Predictions of a model fitted to DFT (not simulated directly).

ML-DFT-r2SCAN predicts that paired Li-on-Zr and Zr-on-Li antisites in LiZr3N4 (Pm-3m, No. 221) (charge: 0) has a formation energy of a close antisite pair of 0.99 eV.
ML-r²SCAN+rVV10 gives glassy Pb–B–Si–O–N (16.9 at.% Pb, 16 at.% B, 12.8 at.% Si, 29.3 at.% O and 24.9 at.% N) (remark: a learned potential made the glass) a density of 5.19 g/cm3.
ML-r²SCAN with HSE06 band edges predicts that the WC/SiGe(001) interface (remark: this method failed a lab check) has an n-type Schottky barrier height of 0.66 eV.
an ML model of a calculation of effective masses (r²SCAN on HSE06's structure, without spin-orbit coupling) predicts that La8Ti5Tc3O28 (R-3m, No. 166) has a mean hole effective mass mh* of 5.0 m₀.